Machine-learning estimates, not calculations

monoclinic HfO2 [P21/c], Si_O-Co_i pair / ML-predicted HSE06 (remark: shallow levels aren't counted) / transition level below conduction band (-2/-3): 0.33 eV
InGaZnO4 [P2/m], O interstitial and K at a site normally held by Zn side by side, an ordered alloy / ML-HSE06 (remark: shallow levels aren't counted) / ε(+2/+1) − E_V: 0.3 eV
ZnTe, +1 state of Pd atom at an interstitial site, zinc-blende / estimated HSE06 / migration barrier: 0.26 eV
Hf0.5Zr0.5O2 in hafnia's polar orthorhombic form, with Hf and Zr in alternate (001) planes, La on Hf's site next to Na on Zr's site / ML-estimated HSE06 (remark: shallow levels aren't counted) / +1/0 thermodynamic level below the CBM: 4.97 eV
rhombohedral LaAlO3, complex of tin in place of one aluminum atom and a chromium atom at an interstitial site / ML-predicted HSE06 / binding energy (positive if they attract) (Sn_Al(+1) + Cr_i(+3) → Sn_Al–Cr_i(+4)): -0.46 eV
wurtzite ZnO, Cl_O-Mn_i complex / ML-predicted HSE06 / complex binding energy, Cl_O(+1) + Mn_i(+1) → Cl_O–Mn_i(+2): -0.72 eV
bixbyite In2O3, Mo at a site normally held by In next to W occupying one In site / surrogate HSE06 (remark: shallow levels aren't counted) / +5/+4 charge-state transition energy above the VBM: 1.34 eV
4H-SiC [P63mc], Bi on Si's site next to vanadium (V, which isn't a vacancy) on Si's site / ML-estimated hybrid DFT (HSE06) (remark: shallow levels aren't counted) / transition level below conduction band (+1/0): 1.61 eV
zinc-blende InP [F-43m], single O atom replacing P and substitutional Ta on the In site on neighbouring sites / ML-estimated HSE06 (remark: shallow levels aren't counted) / (+2/+1) level measured from the valence band maximum: 0.48 eV
beta-Ga2O3 [C2/m], single Se atom replacing O in the first coordination shell of the K interstitial / estimated HSE06 (remark: shallow levels aren't counted) / ε(+5/+3) above the valence band maximum: 0.41 eV
GeO2, vacancy-assisted S on O sites (with V_O) with charge 0, rutile / ML-predicted r2SCAN / migration energy: 3.63 eV
α-quartz SiO2 [P3221], complex of substitutional F on the O site and Y occupying one Si site at nearest-neighbour separation / estimated HSE06 / equilibrium binding energy at the valence band's top: 0.95 eV
bulk 2H-WSe2, Ta substituting for W with Si at a site normally held by W as its nearest neighbour / surrogate HSE06 (remark: shallow levels aren't counted) / transition level above valence band (-1/-2): 0.88 eV
MgO, interstitial Na [+1], rock-salt / ML-predicted r2SCAN / migration barrier: 1.03 eV
germanium, In_Ge-Mg_Ge pair / ML-HSE06 / fixed-charge binding energy (q = 0): 0.11 eV
cubic BAs, As on B's site next to Y on B's site / estimated HSE06 / energy gain upon As_B(0) + Y_B(0) → As_B–Y_B(0): 0.09 eV
diamond cubic Si [Fd-3m], single Te atom replacing Si with the Fe_i defect as its nearest neighbour / ML-HSE06 (remark: shallow levels aren't counted) / +2/+1 thermodynamic level below the CBM: 0.58 eV
GaSb [F-43m], vacancy-mediated silicon diffusion, zinc-blende, on Ga's site, paired with a vacancy of Ga, charge +2 / ML-HSE06 / hopping barrier for long-range diffusion: 2.05 eV
rutile SnO2, extra, interstitial chlorine atom beside scandium in place of one tin atom / estimated HSE06 / binding energy (positive if they attract) (between neutral defects): 3.09 eV
cuprite Cu2O, Co in interstitial configuration with charge +1 / ML-predicted HSE06 / kinetic barrier to long-range diffusion: 0.62 eV
wurtzite AlN, Cl interstitial next to Lu on the Al sublattice / ML-predicted HSE06 / charge-conserving binding energy for Lu_Al(0) + Cl_i(0) → Lu_Al–Cl_i(0): 0.56 eV
baddeleyite (ZrO$_2$), Ca substitutional on Zr adjacent to vanadium at an interstitial site / ML-HSE06 / pair binding energy (Ca$_{\mathrm{Zr}}^{2-}$ + vanadium$_{\mathrm{i}}^{0}$ ⇌ (Ca$_{\mathrm{Zr}}$-vanadium$_{\mathrm{i}}$)$^{2-}$, positive means attraction): 0.37 eV
α-GaN, nearest-neighbor pair of an extra, interstitial Li atom and La replacing a Ga atom / estimated HSE06 / pair binding energy for a Fermi level at mid-gap: 0.19 eV
NiSi, vacancy-assisted Sc on Ni sites (with V_Ni), orthorhombic / ML-predicted r2SCAN / migration barrier: 2.48 eV